CaSnBr4 in C2/m, (40-1) surface | ML-r2SCAN+rVV10 | ionization potential 6.4 eV
orthorhombic BaLaAuO3 in Cmcm | ML-r²SCAN | estimated band gap 2.9 eV
a-N43O8Si49 (mass density 2.878 g cm⁻³) | ML-r2SCAN+rVV10 (remark: a learned potential made the glass) | formation energy -1.1 eV/atom
orthorhombic Cu2CdSiTe2Se2 in Fmm2, P replacing Si, at the chemical potential limit most favorable to the defect | ML-r2SCAN+rVV10 with HSE06 band edges (remark: further charges may be stable) | formation energy with Fermi level in mid gap 1.7 eV
monoclinic KLiGdF5 in P21/c | ML-r²SCAN | shear modulus 26 GPa
a-SiO2/a-HfO2 heterostructure with a ternary oxide interlayer of 50 cation% B and 50 cation% Lu at a cation sheet density of 10.9×10¹⁴ cm⁻² | ML-r²SCAN (remark: a learned potential made the glass; this method failed a lab check; the HfO2 is largely crystalline) | threshold shift -0.19 V
amorphous Si0.8Ga0.2O1.63N0.18 in contact with GaN | ML-r2SCAN with hybrid band edges (remark: a learned potential made the glass; this method failed a lab check) | electron barrier 3.0 eV
P in Cmce, dilute Se solute | ML-r2SCAN+rVV10 | heat of solution from its element 0.5 eV